ML-r2SCAN predicts that a Sr3Hf/a-ZrO2 stack (remark: a learned potential made the glass) has an unrelaxed work of separation of 3.29 J/m^2.